# ML estimates for known or invented materials (not calculations)

According to ML-r2SCAN+rVV10, ML PtTe2/As(0001) has an unrelaxed W_sep of 0.30 J/m². At the ML-DFT-r2SCAN level, PdCuGa (No. 194) shows a room-temperature resistivity of 8.8 micro-ohm cm. According to ML-DFT-r2SCAN, the (Ta_W + W_Ta) defect complex in TaW3 (No. 225) (charge: 0) has a defect formation energy E_form of a closely spaced antisite pair of -0.02 eV. According to ML-r2SCAN+U and HSE06, ZnNi9O10 (P-1) has a static k value of 12.4. At the ML-r2SCAN+rVV10 level, C3H6Cl4N3O2P3 (Cmc21) shows an estimated E_gap of 5.05 eV. At the ML-DFT-r2SCAN level, the HfW2/ZnSe(110) metal-semiconductor junction shows an interfacial energy of 0.80 J/m². According to ML-r2SCAN+rVV10, DyCl3(021) [Cmcm] grown on SiO2(10-10) [P3_221], lattice match 3 (remark: this method failed a lab check) has a work of separation per unit area of 1.37 J/m². According to ML-DFT-r2SCAN, the (312) surface of Mo6PdCu (No. 200) has a surface energy σ of 2.86 J/m². According to ML-DFT-r2SCAN, NbB2 on F-terminated diamond(110) has an interfacial energy of -2.88 J/m². According to ML-DFT-r2SCAN, Li8Bi2PdO10 (No. 12) has an effective mass of electrons of 0.90 m0. At the ML-DFT-r2SCAN level, LuHfF7 (No. 4) shows a shear modulus G of 37.3 GPa. According to ML-DD-RSH-CAM, the Ta self-interstitial in BeTa2O6 (No. 136) (remark: further charges may be stable) has a (0/1+) charge transition level above the VBM of 4.46 eV.